| Formula | Method | Remark | Result |
|---|---|---|---|
| orthorhombic SrZnO2(001) grown on tetragonal TeO2(101) | ML-r²SCAN+rVV10 with HSE06 band edges | - | valence band step from TeO2 to SrZnO2 0.18 eV |
| R3m MoS2(0001) on P-3m1 SrZn2P2(10-11) | ML-r²SCAN+rVV10 with HSE06 band edges | - | valence band step from SrZn2P2 to MoS2 -1.01 eV |
| cubic GeTe(111) grown on orthorhombic Ca2SnO4(010) | ML-r²SCAN+rVV10 with HSE06 band edges | - | valence band step from Ca2SnO4 to GeTe 3.64 eV |
| F-43m AlAs(110) on R-3c InF3(01-12) | ML-r²SCAN+rVV10 with HSE06 band edges | - | valence band step from InF3 to AlAs 5.30 eV |
| cubic Ge(110) grown on tetragonal AgAuF4(100) | ML-r²SCAN+rVV10 with HSE06 band edges | - | valence band step from AgAuF4 to Ge 1.59 eV |
| orthorhombic Mg2SiO4(101) grown on hexagonal MoSe2(0001) | ML-r²SCAN+rVV10 with HSE06 band edges | - | valence band step from MoSe2 to Mg2SiO4 -1.06 eV |
| orthorhombic Sr3GeO(010) grown on tetragonal Ca4Sb2O(001) | ML-r²SCAN+rVV10 with HSE06 band edges | - | valence band step from Ca4Sb2O to Sr3GeO 1.07 eV |
| P-1 Bi4O7(010) on R-3m TlErS2(0001) | ML-r²SCAN+rVV10 with HSE06 band edges | 4f levels left out | valence band step from TlErS2 to Bi4O7 -1.41 eV |
| InSe(0001) [P-6m2] grown on tetragonal CaHI(001) | ML-r²SCAN+rVV10 with HSE06 band edges | - | valence band step from CaHI to InSe 1.10 eV |
| tetragonal SmSF(001) grown on cubic Ca3BiN(110) | ML-r²SCAN+rVV10 with HSE06 band edges | 4f levels left out | valence band step from Ca3BiN to SmSF -2.85 eV |
| hexagonal Na3Sb(10-11) grown on cubic GeTe(110), lattice match 2 | ML-r²SCAN+rVV10 with HSE06 band edges | - | valence band step from GeTe to Na3Sb -0.32 eV |
| tetragonal LaOF(101) grown on β-PbF2(111) | ML-r²SCAN+rVV10 with HSE06 band edges | - | valence band step from PbF2 to LaOF 0.62 eV |
| tetragonal Ba2ZrO4(110) grown on cubic BP(110) | ML-r²SCAN+rVV10 with HSE06 band edges | - | valence band step from BP to Ba2ZrO4 -2.32 eV |
| orthorhombic BaZnF4(010) grown on rhombohedral La2GeI2(0001) | ML-r²SCAN+rVV10 with HSE06 band edges | - | valence band step from La2GeI2 to BaZnF4 -3.95 eV |
| tetragonal LuVO4(100) grown on trigonal SiO2(10-10) | ML-r²SCAN+rVV10 with HSE06 band edges | - | valence band step from SiO2 to LuVO4 0.41 eV |
| Pm-3m CsBr(110) on P63mc CdS(10-10) | ML-r²SCAN+rVV10 with HSE06 band edges | - | valence band step from CdS to CsBr -0.95 eV |
| tetragonal MgF2(101) grown on tetragonal Ba2ZrO4(110) | ML-r²SCAN+rVV10 with HSE06 band edges | - | valence band step from Ba2ZrO4 to MgF2 -3.34 eV |
| trigonal Cs2PtC2(10-10) grown on trigonal GaPO4(0001) | ML-r²SCAN+rVV10 with HSE06 band edges | - | valence band step from GaPO4 to Cs2PtC2 4.19 eV |
| Pm-3m BaZrO3(110) on F-43m InSb(110) | ML-r²SCAN+rVV10 with HSE06 band edges | - | valence band step from InSb to BaZrO3 -3.29 eV |
| orthorhombic LiC(011) grown on trigonal Ge2As2Te5(0001) | ML-r²SCAN+rVV10 with HSE06 band edges | - | valence band step from Ge2As2Te5 to LiC -1.79 eV |
| Pnma K2SO4(001) on Pnma YFeO3(110) | ML-r²SCAN+rVV10 with HSE06 band edges | - | valence band step from YFeO3 to K2SO4 -1.77 eV |
| cubic Mg2Sn(111) grown on hexagonal BaAgSb(10-12) | ML-r²SCAN+rVV10 with HSE06 band edges | - | valence band step from BaAgSb to Mg2Sn -0.08 eV |
| tetragonal Rb2HgO2(001) grown on cubic CuI(100), lattice match 2 | ML-r²SCAN+rVV10 with HSE06 band edges | - | valence band step from CuI to Rb2HgO2 0.83 eV |
| I-42m Ag2ZnSnS4(001) on F-43m LiAlGe(110) | ML-r²SCAN+rVV10 with HSE06 band edges | - | valence band step from LiAlGe to Ag2ZnSnS4 -1.21 eV |